{"formula": "AlSiP7Au2", "sg": "P21/m, #11", "xc": "ML-r2SCAN", "ε_s": 14.8}
{"formula": "Pd6Ge5", "sg": "P21/m", "case": "Pd and Ge on each other's sites, charge: 0", "xc": "ML-r2SCAN", "formation energy of a pair of neighbouring anti-site defects [eV]": 1.25}